Machine-learning estimates, not calculations

According to estimated r²SCAN+rVV10, Pm-3m LuPd(100)/Fm-3m Pt(111) has a work of separation of 5.37 J/m².

According to estimated r²SCAN+rVV10, Fm-3m Cu(100) on Cmcm InI(111) (remark: this method failed a lab check: work of separation) has a work of separation of 1.04 J/m².

At the estimated r²SCAN+rVV10 level, P4/nmm BiOI(001)/Pm-3m Rb3AuO(100) shows a work of separation of 0.34 J/m².

According to estimated r²SCAN+rVV10, Im-3m Nb(110)/Pnma SrNbO3(100) has a work of separation of 2.39 J/m².